# A fitted model's guesses (not simulated directly)

Formula; Space group; Functional; Plasma frequency [eV]
La-Au-Ga compound La6AuGa2; Fmmm; ML-r²SCAN; 2.73
Ir-Pb-Sn compound IrPbSn; P63/mcm; ML-r²SCAN; 5.19
Mn3Sn3Te2S16; R-3m; ML-r2SCAN+rVV10; 0.92
yttrium gold silicide Y4Au3Si; Pmm2; ML-r²SCAN; 2.96
scandium hafnium nitride Sc2Hf6N9; P-31m; ML-r²SCAN; 4.25
Ca-Pt-Zn compound Ca12PtZn6; Im-3; ML-r²SCAN; 2.35
Er-Pd-Ga compound Er2PdGa3; Cm; ML-r²SCAN; 3.62
La-Cu-Ni-Ir compound La3Cu7NiIr; P6mm; ML-r²SCAN; 2.78
W-Zn-Ga compound WZn3Ga; Cmcm; ML-r²SCAN; 4.18
Ca-La-Cu-Ga compound CaLaCuGa7; P4/m; ML-r²SCAN; 4.42
Mn-Au-Zn compound MnAu4Zn8; I4/mmm; ML-r²SCAN; 5.44
barium yttrium hafnium arsenide Ba3YHf2As6; R-3m; ML-r2SCAN+rVV10; 2.45